Surrogate-model predictions for materials that may not exist

At the ML-r2SCAN+rVV10 with HSE06 band edges level, a film of MgPd(110) [Pm-3m] on FeP2(010) [Pnnm] (remark: this method failed a lab check) shows an electron barrier of 0.35 eV.
According to ML-r2SCAN+rVV10, amorphous Zr0.44La0.36Hf0.2O1.82 (remark: a learned potential made the glass) has a density of 6.52 g/cm³.